Properties predicted by machine learning for known or invented materials:

With ML-r²SCAN+rVV10 with HSE06 band edges, we obtain for an osmium(0001) coating on lanthanum aluminate (101̄4) (rhombohedral perovskite type) an electron barrier of 1.89 eV. With ML-r²SCAN+rVV10 with HSE06 band edges, we obtain for a titanium nitride (001) coating on calcium oxide (110) (rock salt type) an electron barrier of 1.40 eV. With ML-r²SCAN+rVV10 with HSE06 band edges, we obtain for Cu3Au(111) on SrHfO3(001) (orthorhombic perovskite structure) an electron barrier of 2.31 eV. Calculations on K(110) on YAlO3(010) (orthorhombic perovskite structure) with ML-r²SCAN+rVV10 with HSE06 band edges yield an electron barrier of 3.01 eV. Calculations on a cobalt(0001) coating on tellurium dioxide (100) (paratellurite type) with ML-r²SCAN+rVV10 with HSE06 band edges yield an electron barrier of 1.98 eV. With ML-r²SCAN+rVV10 with HSE06 band edges, we obtain for a platinum(001) coating on Al₂SiO₅(101) (andalusite type) an electron barrier of 3.63 eV. Calculations on a scandium trialuminide (111) coating on barium tungstate (001) (scheelite type) with ML-r²SCAN+rVV10 with HSE06 band edges yield an electron barrier of 1.44 eV. Calculations on a palladium(111) coating on bismuth oxide (1̄01) (bismite type) with ML-r²SCAN+rVV10 with HSE06 band edges yield an electron barrier of 1.94 eV. With ML-r²SCAN+rVV10 with HSE06 band edges, we obtain for Ni(001) on C(001) (diamond structure) an electron barrier of 4.38 eV. Calculations on a magnesium(0001) coating on calcium fluoride (110) (fluorite type) with ML-r²SCAN+rVV10 with HSE06 band edges yield an electron barrier of 2.69 eV. With ML-r²SCAN+rVV10 with HSE06 band edges, we obtain for a titanium aluminide (101) coating on strontium fluoride (110) (fluorite type) an electron barrier of 2.55 eV. With ML-r²SCAN+rVV10 with HSE06 band edges, we obtain for a magnesium(0001) coating on SrO-ended strontium titanate (001) (cubic perovskite type) an electron barrier of 0.17 eV. Calculations on a hafnium(0001) coating on lead tungstate (101) (scheelite type) with ML-r²SCAN+rVV10 with HSE06 band edges yield an electron barrier of 1.21 eV. With ML-r²SCAN+rVV10 with HSE06 band edges, we obtain for a beryllium(0001) coating on barium oxide (110) (rock salt type) an electron barrier of 0.64 eV. With ML-r²SCAN+rVV10 with HSE06 band edges, we obtain for a hafnium(0001) coating on calcium molybdate (112) (scheelite type) an electron barrier of 0.55 eV. Calculations on a lead(001) coating on yttrium orthovanadate (110) (zircon type) with ML-r²SCAN+rVV10 with HSE06 band edges yield an electron barrier of 0.28 eV.